| Crystal | Symmetry | System | Functional | Remark | Result |
|---|---|---|---|---|---|
| Mg3BaO4 | Cmmm | at 300 K | ML-r2SCAN+U | - | mode-heat-capacity-weighted average anharmonic linewidth as a percentage of frequency 5.4 |
| BiIn2RbSe10 | Pmmm, orthorhombic | - | ML-r2SCAN+rVV10 | - | energy separation to the next conduction band 0.1 eV |
| Zn7Mn7Ti14ZrO44 | R-3, rhombohedral | - | ML-r2SCAN+U shifted to the HSE06 gap | - | refractive index extrapolated to infinite wavelength 2.2 |
| Y2ScTe2As4 | C2/m, monoclinic | V_Sc^{0} defect | ML-r2SCAN meta-GGA | - | change in net spin moment caused by a single vacancy -0.01 Bohr magnetons |
| HgPr2O4 | C2/m, monoclinic | - | ML-r2SCAN meta-GGA | - | sub-gap reflectivity R 0.12 |
| Al4Cu3Pt | P4/mmm, tetragonal | - | ML-r2SCAN meta-GGA | - | ε2^inter(2 eV) 29 |
| a-Ta–Ti–Si–Nb–O (14.7 at.% Ta, 10.7 at.% Ti, 3.4 at.% Si, 1.8 at.% Nb and 69.4 at.% O) | - | - | ML-r2SCAN+rVV10 | a learned potential made the glass | ⟨CN_cation⟩ 5.4 |
| Ni2O | Imma, orthorhombic | - | ML-r2SCAN+U | - | spin polarisation at the Fermi level -42 % |
| Sc10Te19 | P42/n, tetragonal | - | ML-r2SCAN+rVV10 | - | density of states at the Fermi level 0.18 per eV per atom |
| WTa3In3KO12 | R-3m, rhombohedral | - | ML-r2SCAN meta-GGA | - | Young's modulus E 230 GPa |
| Pd2SnAg4Hf2Sr | P-6m2, hexagonal | - | ML-r2SCAN meta-GGA | - | estimated band gap in the presence of spin-orbit coupling 0.0 eV |
| Mo3FeN5 | P21/m, monoclinic | - | ML-r2SCAN meta-GGA | - | cohesive energy of the solid 5.5 eV/atom |
| Al3VCe2 | P63/mmc, hexagonal | - | ML-r2SCAN meta-GGA | - | density of states at the Fermi level 0.8 per eV per atom |
| (1 1 0)-oriented ordered Sr2Ge0.5Si0.5S4 surface | Pmc21, orthorhombic | from the bulk band edges | ML-r2SCAN+rVV10 | - | electron affinity (EA) 3.3 eV |
| TiIrIn | P-3m1 | - | ML-r2SCAN meta-GGA | - | reflectance at 550 nm 52 % |
| Pb2Cu(BO3)2 | P21/c | - | ML-HSE06 hybrid DFT | - | n 2.0 |
| SnRb2F6 | P-3m1, trigonal | - | ML-r2SCAN meta-GGA | - | estimated direct band gap with SOC 6.5 eV |
| Cu3K2P4O12Br4 | P21/c, monoclinic | - | ML-r2SCAN+U | - | μ0M 0.02 T |
| C10H12Cl2N2Cd | C2/c, monoclinic | - | ML-r2SCAN+rVV10 | - | universal anisotropic index 4 |
| LiYRaSe3 | Cmcm, orthorhombic | - | ML-r2SCAN and r2SCAN+rVV10 | - | n 2.4 |
| Dion–Jacobson Nb3Ba2CsO10 | - | - | ML-HSE06 hybrid DFT | - | sub-gap reflectivity R 0.12 |
| LaTeAl3 | I4mm, tetragonal | - | ML-r2SCAN meta-GGA | - | lowest plasmon energy 14 eV |
| Ni5Te7 | C2/m, monoclinic | - | ML-r2SCAN meta-GGA | - | cohesive energy of the solid 3.4 eV/atom |
| LaAgNi2 | Amm2 | - | ML-r2SCAN meta-GGA | - | reflectance at 450 nm 53 % |